Task: estimate the ML-r2SCAN+U result for IrFe3O6 in R3.
Answer: largest site-resolved magnetic moment 3.9 μ_B

Task: estimate the ML-r2SCAN result for Bi8Pd8Mn7Pt in Pmm2.
Answer: largest site-resolved magnetic moment 4.3 μ_B

Q: What does ML-r2SCAN give for IrCs2O3 in Immm?
A: The largest site-resolved magnetic moment is 0.77 μ_B.

Q: What does ML-r2SCAN give for Ni8Mn7NbAs8 in R3m?
A: The largest site-resolved magnetic moment is 3.9 μ_B.